Machine-learning estimates, not calculations

* ferroelectric orthorhombic HfO2, single C atom replacing O paired with a single B atom replacing Hf at nearest-neighbour distance: ML-estimated HSE06 neutral binding energy 4.51 eV